At the ML-DFT (PBEsol) level, the (001) facet of Mo25Cu4O40 [P2/m] shows a work function of 5.23 eV.
At the ML-r²SCAN with hybrid band edges level, a 4H-SiC channel with an a-B0.8Ta0.2O1.7 dielectric (remark: a learned potential made the glass; this method failed a lab check) shows an electron barrier of 1.57 eV.
At the ML-hybrid DFT (HSE06) level, the (010) surface of TlFeCr2O8 [C2/m] (from the bulk band edges) shows an ionization energy of 8.72 eV.
According to ML-DFT (r2SCAN), the (301) surface of K2RaNb2O7 [I4/mmm] has an ionization energy of 5.16 eV.
At the ML-r²SCAN+rVV10 level, monolayer phosphorene on CoSi2(111) shows a unrelaxed work of separation of 1.28 J/m².
According to ML-DFT (r2SCAN), a crystalline Ta3ReC4 gate on a-ZrO2 (remark: a learned potential made the glass) has a unrelaxed work of separation of 2.01 J/m².
At the ML-DD-r²SCANH with spin-orbit coupling level, ordered Hg0.2Zn0.8Te [P21] shows an estimated band gap of 1.75 eV.
At the ML-hybrid DFT (HSE06) level, Ga2BiO5 [Pnma] shows an estimated band gap of 0.72 eV.
According to ML-r²SCAN+rVV10, a dilute Ni solute in elemental bismuth-II has a heat of solution from its element of 1.30 eV.
At the ML-r²SCAN with HSE06's shift level, Zr-La-O-N glass (cation ratio Zr:La = 68:32, N/(N+O) = 0.23) (remark: a learned potential made the glass; this method failed a lab check) shows an estimated Tauc gap of 3.53 eV.
At the ML model of a dielectric-dependent hybrid+SOC level, a BaSnO3/Pb0.5Ba0.5HfO3 heterostructure, coherently strained to (001)-oriented NdGaO3 (remark: this method failed a lab check) shows a hole barrier from the first layer into the second of -1.35 eV.
At the ML-DFT (r2SCAN) level, SnGeAs2O8 [C2/m] (remark: without LO-TO splitting) shows a highest zone-center phonon frequency of 942 cm-1.